Estimates for ideal, clean interfaces

formula, method, work of separation (WoS) [J m⁻²]
PbCl₂(001) covered by FeSi(100), ML-estimated r²SCAN+rVV10, 0.79
Fm-3m Co(110) on P6/mmm NdGa2(10-11), ML-estimated r²SCAN+rVV10, 3.32